N2ORu2Sr8 [Ia-3d]
functional: ML-DFT (r2SCAN)
formation energy from the elements: -0.6 eV/atom